Estimates, from a fitted model

It is known that VLaTe₄ has an ML-estimated bulk modulus of 42.0 gigapascals.

yeah Ti₂GaC₀.₅₆N₀.₄₄ has an ML-estimated bulk modulus of 176 GPa

Ti₂.₀₇As₀.₀₈₆₉Al₂.₈₁₁₁Ni₁.₀₃₂ displays an ML-estimated bulk modulus K of 130 GPa.

Properties of SnSiF6
ML-estimated incompressibility: 32 GPa